Neural-network predictions for possibly hypothetical materials

Calculations on cubic Sc<sub>8</sub>P<sub>3</sub>Te<sub>4</sub>Se (Fm-3m, #225) with ML-r²SCAN yield a plasma energy of 3.0 eV.
With ML-r²SCAN, we obtain for Mg3Ag4Ga (I4/mmm) a plasma energy of 7.3 eV.
Calculations on Ca2Pd4Ga3Mn (P-4m2) with ML-r²SCAN yield a plasma energy of 3.7 eV.
With ML-r²SCAN, we obtain for Ba2MnRh2 (Immm) a plasma energy of 2.7 eV.
Calculations on Sr2La9GaNi3Pd7Pt3 (Pmmm) with ML-r²SCAN yield a plasma energy of 2.7 eV.
With ML-r²SCAN, we obtain for Sc6NbCr5 (I4/mmm) a plasma energy of 2.5 eV.
Calculations on trigonal NaGaAg (P3m1, #156) with ML-r²SCAN yield a plasma energy of 6.0 eV.
With ML-r²SCAN, we obtain for SrY14Mg20Zn4Co7 (P-6m2) a plasma energy of 1.9 eV.
With ML-r²SCAN, we obtain for rhombohedral NaSn<sub>4</sub>As<sub>3</sub> (R-3m, #166) a plasma energy of 2.5 eV.
With ML-r2SCAN+rVV10, we obtain for orthorhombic GaSnTe<sub>3</sub> (Cmc2<sub>1</sub>, #36) a plasma energy of 2.2 eV.
With ML-r²SCAN, we obtain for cubic SrYRh<sub>4</sub> (F-43m, #216) a plasma energy of 4.5 eV.
With ML-r²SCAN, we obtain for monoclinic Mg<sub>3</sub>Si (C2/m, #12) a plasma energy of 5.7 eV.
Calculations on Nb2Co3Ga (P63/mmc) with ML-r²SCAN yield a plasma energy of 2.9 eV.
With ML-r²SCAN, we obtain for orthorhombic MoFeSi (Cmcm, #63) a plasma energy of 2.5 eV.
With ML-r²SCAN, we obtain for monoclinic In<sub>2</sub>GaF<sub>6</sub> (C2/m, #12) a plasma energy of 2.9 eV.
Calculations on trigonal LaSc<sub>2</sub>Bi<sub>2</sub>Te (P3m1, #156) with ML-r²SCAN yield a plasma energy of 2.9 eV.
With ML-r²SCAN, we obtain for tetragonal Co<sub>5</sub>Si (P4/mmm, #123) a plasma energy of 5.5 eV.
Calculations on tetragonal Ni<sub>3</sub>Bi<sub>10</sub>Sb<sub>5</sub>Rh<sub>6</sub> (I4/mmm, #139) with ML-r²SCAN yield a plasma energy of 3.2 eV.
Calculations on monoclinic HfV<sub>2</sub>Se<sub>6</sub> (C2/m, #12) with ML-r2SCAN+rVV10 yield a plasma energy of 1.6 eV.
Calculations on Pd5Pt6Sb (Immm) with ML-r²SCAN yield a plasma energy of 3.9 eV.
Calculations on Yb4Pd2Ag5 (P2/m) with ML-r²SCAN yield a plasma energy of 3.2 eV.
With ML-r²SCAN, we obtain for orthorhombic V<sub>12</sub>Sn<sub>3</sub>P (Pmmm, #47) a plasma energy of 1.8 eV.
Calculations on TiTaB4 (Pmmm) with ML-r²SCAN yield a ħω_p (r²SCAN) of 6.9 eV.
Calculations on orthorhombic Li<sub>2</sub>Zn<sub>2</sub>In (Cmmm, #65) with ML-r²SCAN yield a plasma energy of 7.3 eV.
With ML-r²SCAN, we obtain for NbPd5Ir2 (I4/mmm) a plasma energy of 4.2 eV.
With ML-r2SCAN+rVV10, from the Fermi surface, we obtain for monoclinic La<sub>7</sub>Pd<sub>5</sub> (C2/m, #12) a mean free-carrier plasma frequency ω<sub>pl</sub> of 2.4 eV.
With ML-r²SCAN, we obtain for tetragonal BaMgHf<sub>2</sub>Sn (I-4m2, #119) a plasma energy of 2.5 eV.
With ML-r²SCAN, we obtain for Sc2Zr4Ta (R3m) a plasma energy of 2.7 eV.
Calculations on tetragonal FeSnGe<sub>2</sub>Sb<sub>3</sub>Pt<sub>3</sub> (P-4, #81) with ML-r²SCAN yield a plasma energy of 2.6 eV.
With ML-r²SCAN, we obtain for orthorhombic Na<sub>4</sub>NbMo<sub>4</sub>O<sub>15</sub> (Amm2, #38) a plasma energy of 3.4 eV.
With ML-r²SCAN, we obtain for orthorhombic Pt<sub>6</sub>GaSn (Amm2, #38) a plasma energy of 3.8 eV.
Calculations on Ba5Y3Se8 (R-3m) with ML-r²SCAN yield a plasma energy of 3.5 eV.